Machine-learning estimates, not calculations

compound; symmetry; case; functional; remark; (+/2+) charge transition level above the VBM [eV]
polar orthorhombic hafnia; #29; Na–H defect pair (Na_Hf–Hᵢ); estimated DFT-HSE06; shallow levels aren't counted; 0.5